{"compound": "Mg8Be3O11", "space_group": "R-3m", "method": "ML-r²SCAN+U", "band gap pressure coefficient [meV/GPa]": 55}
{"compound": "orthorhombic In1 Nb1 O7 Rb1 Ta1", "space_group": "#36", "method": "ML-DFT (r2SCAN)", "band gap pressure coefficient [meV/GPa]": 25}
{"compound": "orthorhombic Ba1 Ni1 S1 Te1", "space_group": "#62", "method": "ML-r²SCAN+rVV10", "band gap pressure coefficient [meV/GPa]": -48}
{"compound": "tetragonal Ho1 O4 P1", "space_group": "#141", "method": "ML-DFT (r2SCAN)", "remark": "4f levels left out", "band gap pressure coefficient [meV/GPa]": 44}